Machine-learning estimates, not calculations

ML-HSE06 run on polar orthorhombic HfO2 (Pca21), tungsten-titanium pair (WHf–TiHf) (remark: shallow levels aren't counted) finished: E(1-/0) - E_VBM = 3.77 eV